Li4Ta3SbO12 (R3, No. 146); ML-r2SCAN shifted to the HSE06 gap; refractive index at 589 nm (along c) 2.05
K4RbF5 (Pc); ML-r2SCAN shifted to the HSE06 gap; refractive index at 589 nm (along c) 1.39
strontium lead oxide (Sr3PbO4) (Pmn21, No. 31); ML-r2SCAN shifted to the HSE06 gap; refractive index at 589 nm (along c) 2.12
TlOF (thallium(III) oxide fluoride) (P41212, No. 92); ML-r2SCAN shifted to the HSE06 gap; refractive index at 589 nm (along c) 2.23
K3Ga3As4 (Pnna); ML-r2SCAN+rVV10 shifted to the HSE06 gap; refractive index at 589 nm (along c) 3.45
Ac3VO7 (Pnma); ML-r2SCAN shifted to the HSE06 gap; refractive index at 589 nm (along c) 2.11
lanthanum copper molybdenum oxide (La2CuMoO6) (R-3, No. 148); ML-r2SCAN shifted to the HSE06 gap; refractive index at 589 nm (along c) 2.36
Sr4SbTe2Cl (I4/mmm, No. 139); ML-r2SCAN+rVV10 shifted to the HSE06 gap; refractive index at 589 nm (along c) 2.79
Ce4O3Cl4 (C2, No. 5); ML-r2SCAN+U shifted to the HSE06 gap; refractive index at 589 nm (along c) 2.29
Rb6BiP (P-6m2); ML-r2SCAN+rVV10 shifted to the HSE06 gap; refractive index at 589 nm (along c) 2.51
WO(PO4) (Pnna, No. 52); ML-r2SCAN+U shifted to the HSE06 gap; refractive index at 589 nm (along c) 2.03
KSrYCl6 (P-31c); ML-r2SCAN+rVV10 shifted to the HSE06 gap; refractive index at 589 nm (along c) 1.64
beryllium gold selenide (BeAu2Se4) (I-4, No. 82); ML-r2SCAN+rVV10 shifted to the HSE06 gap; refractive index at 589 nm (along c) 3.67
CuInZrSeS2 (Cmcm, No. 63); ML-r2SCAN shifted to the HSE06 gap; refractive index at 589 nm (along c) 4.25
cesium lithium bromide (Cs4LiBr5) (I4, No. 79); ML-r2SCAN+rVV10 shifted to the HSE06 gap; refractive index at 589 nm (along c) 1.67
Ra3Sc4O9 (R3); ML-r2SCAN shifted to the HSE06 gap; refractive index at 589 nm (along c) 2.06
SrY2Tm2S8 (Immm); ML-r2SCAN shifted to the HSE06 gap; refractive index at 589 nm (along c) 2.51
CaPtF6 (R-3); ML-r2SCAN shifted to the HSE06 gap; refractive index at 589 nm (along c) 1.61
LaAgPI (R-3m); ML-r2SCAN+rVV10 shifted to the HSE06 gap; refractive index at 589 nm (along c) 3.39
Sc5SbTe3S6 (P1, No. 1); ML-r2SCAN shifted to the HSE06 gap + spin-orbit coupling; refractive index at 589 nm (along c) 3.69
BaBrCl (barium chlorobromide) (I-4m2, No. 119); ML-r2SCAN+rVV10 shifted to the HSE06 gap; refractive index at 589 nm (along c) 1.82
potassium lithium uranium sulfide (KLiU2S5) (I4/mcm, No. 140); ML-r2SCAN shifted to the HSE06 gap; refractive index at 589 nm (along c) 2.80
CsB9H14 (cesium tetradecahydrononaborate) (P-3, No. 147); ML-r2SCAN shifted to the HSE06 gap; refractive index at 589 nm (along c) 1.68
MnIn(BO3)2 (P-1, No. 2); ML-r2SCAN+U shifted to the HSE06 gap; refractive index at 589 nm (along c) 1.85
RaGeSi3O9 (P-6c2, No. 188); ML-r2SCAN shifted to the HSE06 gap; refractive index at 589 nm (along c) 1.66
strontium magnesium hafnium oxide (Sr23MgHf4O32) (Amm2, No. 38); ML-r2SCAN shifted to the HSE06 gap + spin-orbit coupling; refractive index at 589 nm (along c) 1.86
SrAl3Si2SnAs5 (Cm, No. 8); ML-r2SCAN shifted to the HSE06 gap; refractive index at 589 nm (along c) 3.79
rubidium uranium selenide (Rb2U3Se8) (C2/m, No. 12); ML-r2SCAN+rVV10 shifted to the HSE06 gap; refractive index at 589 nm (along c) 2.44
neodymium plutonium oxide (NdPuO4) (Pna21, No. 33); ML-r2SCAN shifted to the HSE06 gap; refractive index at 589 nm (along c) 2.45
Ba3Hf2Se7 (I4/mmm); ML-r2SCAN+rVV10 shifted to the HSE06 gap; refractive index at 589 nm (along c) 3.32
Cd4Sn2At3Br15 (P1, No. 1); ML-r2SCAN+rVV10 shifted to the HSE06 gap; refractive index at 589 nm (along c) 2.32
cesium silver cobalt hydride (Cs2AgCoH6) (P-3m1, No. 164); ML-r2SCAN shifted to the HSE06 gap; refractive index at 589 nm (along c) 2.06